Rough figures, taken from calculations and perturbed at random.

Result for interstitial germanium diffusion in AlN (aluminum nitride) (net charge +4) (remark: In r2SCAN a form with the displaced host atom further from the guest, or the host further rearranged, lies up to 0.5 eV below the lowest compact form), approximate r²SCAN level, E$_m$ in the (0 0 1) plane: about 2.10 eV.
For interstitial ruthenium diffusion in GaAs (gallium arsenide) (doubly positive) (remark: At the highest saddle the closed shell isn't the lowest electronic state; If the spin changes on the way, to 2 unpaired electrons, the barrier in r2SCAN in the smaller cell could be as low as 1.29 eV; If the spin changes on the way, to 4 unpaired electrons, the barrier in r2SCAN in the smaller cell could be as low as 1.36 eV), the approximate r²SCAN energy barrier for three-dimensional migration is 1.90 eV.
For interstitial hydrogen diffusion in tetragonal strontium titanate (singly positive), the energy barrier for three-dimensional migration at the approximate HSE06 level of theory is 0.67 eV.
This section concerns Zr migration by the vacancy mechanism in TiN (Fm-3m, rock-salt, on Ti's site, paired with a vacancy of Ti), whose energy barrier for three-dimensional migration in approximate r²SCAN is about 4.52 eV.
Question: For interstitial palladium diffusion in rutile tin dioxide (doubly positive), what is the barrier to migration in the [0 0 1] direction in approximate r²SCAN? Answer: 1.14 eV.
Method: approximate HSE06; property: energy barrier for three-dimensional migration; structure: vacancy-mediated fluorine diffusion on the oxygen sublattice in rutile germanium dioxide (singly positive); value: 3.92 eV.
